Estimates for ideal, clean interfaces

WSe2(0001) (P63/mmc) with a FeRh(110) (Pm-3m) overlayer by surrogate r2SCAN+rVV10 (remark: this method failed a lab check: work of separation) → work of separation 0.9 J/m²
ZrO2(110) (Fm-3m) with a Sn(100) (I41/amd) overlayer by surrogate r2SCAN+rVV10 (remark: this method failed a lab check: work of separation) → work of separation 0.63 J/m²
La(111) coating on BaO-terminated BaTiO3(001) (cubic perovskite structure) by surrogate r2SCAN+rVV10 (remark: this method failed a lab check: a work of adhesion's change between two substrates) → work of separation 0.99 J/m²
La2Si2O7(011) (P21/c) with a HoMg(100) (Pm-3m) overlayer by surrogate r2SCAN+rVV10 (remark: this method failed a lab check: work of separation) → work of separation 1.77 J/m²
NaCl(100) (Fm-3m) with a Ti(10-11) (P63/mmc) overlayer by surrogate r2SCAN+rVV10 (remark: this method failed a lab check: work of separation) → work of separation 0.59 J/m²
Mg4Nb2O9(0001) (P-3c1) with a TaRu(111) (P4/mmm) overlayer by surrogate r2SCAN+rVV10 (remark: this method failed a lab check: work of separation) → work of separation 1.84 J/m²
Pm-3m AuZn(100) on Pm-3n Nb3Au(100) by surrogate r2SCAN+rVV10 → work of separation 3.63 J/m²
YAg(110) (Pm-3m) with a TmTl(110) (Pm-3m) overlayer by surrogate r2SCAN+rVV10 → work of separation 2.2 J/m²
Sc5Si3(0001) (P63/mcm) with a Nb2AlC(0001) (P63/mmc) overlayer by surrogate r2SCAN+rVV10 → work of separation 4.18 J/m²
Cmcm ZrGe2(010) on I4/mmm La2BiO2(101) by surrogate r2SCAN+rVV10 → work of separation 1.78 J/m²
Bi2TeO5(100) (Aem2) with a KMgF3(100) (Pm-3m) overlayer by surrogate r2SCAN+rVV10 → work of separation 0.73 J/m²
Cmcm ScGe2(010) on Pm-3m SrTiO3(100) by surrogate r2SCAN+rVV10 (remark: this method failed a lab check: work of separation) → work of separation 2.52 J/m²
Bi2O2Se(103) (I4/mmm) with a Cr2AlC(0001) (P63/mmc) overlayer by surrogate r2SCAN+rVV10 (remark: this method failed a lab check: work of separation) → work of separation 2.6 J/m²
Na2PtO2(010) (Immm) with a CoSi2(111) (Fm-3m) overlayer by surrogate r2SCAN+rVV10 (remark: this method failed a lab check: work of separation) → work of separation 1.41 J/m²
BiOBr(001) (P4/nmm) with a TiTc(100) (Pm-3m) overlayer by surrogate r2SCAN+rVV10 (remark: this method failed a lab check: work of separation) → work of separation 0.69 J/m²
OsP2(001) (Pnnm) with a RbHoO2(0001) (R-3m) overlayer by surrogate r2SCAN+rVV10 → work of separation 0.48 J/m²
P-3m1 ZrTe2(0001) on P6/mmm TiB2(0001) by surrogate r2SCAN+rVV10 → work of separation 2.22 J/m²
BiInO3(010) (Pna21) with a TiS3(001) (P21/m) overlayer by surrogate r2SCAN+rVV10 → work of separation 0.38 J/m²
AlN(11-20) (P63mc) with a Nb3Au(110) (Pm-3n) overlayer by surrogate r2SCAN+rVV10 (remark: this method failed a lab check: work of separation) → work of separation 2.75 J/m²
Rh(111) (Fm-3m) with an YMg(111) (Pm-3m) overlayer by surrogate r2SCAN+rVV10 → work of separation 3.9 J/m²
CoGa(110) (Pm-3m) with a Nb3Se4(10-10) (P63/m) overlayer by surrogate r2SCAN+rVV10 → work of separation 1.54 J/m²
Cs2HgO2(110) (I4/mmm) with a Ti2N(111) (P42/mnm) overlayer by surrogate r2SCAN+rVV10 (remark: this method failed a lab check: work of separation) → work of separation 3.17 J/m²
NaF(100) (Fm-3m) with a BAsO4(100) (I-4) overlayer by surrogate r2SCAN+rVV10 → work of separation 0.22 J/m²
Cu2HgSiS4(010) (Pmn21) with a HfS2(0001) (P-3m1) overlayer by surrogate r2SCAN+rVV10 → work of separation 0.28 J/m²